Estimates, from a fitted model

ML-estimated ε_0:
AsLuO3 | 11
Sc2FeSe4 | 14
Sr4YBi3O10 | 22
La10Tb8S27 (P1) | 20
manganese iridium sulfide (MnIr4S7) | 14
NaRbTeO4 | 7.2
magnesium terbium sulfide (MgTb2S4) | 12
B3Sr4Te10Y (Cm, No. 8) | 12